## monoclinic Mn$_{2}$AgAu$_{8}$ (C2/m)
ML-DFT-HSE06 results
predicted band gap: 0.00 eV

## triclinic Ba$_{2}$HfH$_{8}$ (P-1)
ML-DFT-HSE06 results
predicted band gap: 3.45 eV

## monoclinic Mg$_{3}$ZnSb$_{8}$S$_{16}$ (P2/m)
ML-DD-RSH-CAM with spin-orbit coupling results
predicted band gap: 1.74 eV

## AlCr3VTe8 (R3m)
ML-DFT-HSE06 results
predicted band gap: 0.00 eV

## orthorhombic Sr$_{2}$SnS$_{3}$ (Immm)
ML-DFT-HSE06 results
predicted band gap: 2.00 eV

## trigonal La$_{3}$Co$_{2}$YO$_{9}$ (P-3m1)
ML-DFT-HSE06 results
predicted band gap: 3.75 eV

## monoclinic Rb$_{3}$Na$_{2}$SnBi$_{3}$ (C2/m)
ML-DFT-HSE06 results
predicted band gap: 0.38 eV

## hexagonal Ba$_{3}$Co(CN)$_{3}$ (P6$_{3}$/m)
ML-GW (G0W0 from r²SCAN) results
predicted band gap: 1.32 eV

## SrZrMo2N4 (P4/mmm)
ML-DFT-HSE06 results
predicted band gap: 0.00 eV

## monoclinic K$_{2}$CaCd$_{2}$O$_{4}$ (C2/m)
ML-evGW0 results
predicted band gap: 3.55 eV

## orthorhombic CaCu$_{2}$BiSe (Pnma)
ML-DD-RSH-CAM with spin-orbit coupling results
predicted band gap: 0.50 eV

## tetragonal Ca$_{2}$Zn$_{2}$Ga$_{2}$Cu$_{9}$As$_{3}$ (P-4m2)
ML-DFT-HSE06 results
predicted band gap: 0.00 eV